Estimated by a model fitted to DFT

Pm-3m SmRh(111) on Pm-3m Ni3Si(100) by ML-predicted r2SCAN+rVV10 -> ideal work of separation (W_sep) 3.75 J/m^2
hexagonal NbN(10-10) deposited on cubic NbRuSb(100) by ML-predicted r2SCAN+rVV10 (remark: this method failed a lab check: work of separation) -> ideal work of separation (W_sep) 1.77 J/m^2